# Predictions of a model fitted to DFT for real and hypothetical materials

ML-r²SCAN predicts that Ge (111) contacted by LaPd₅ has an interface energy of -0.65 J/m².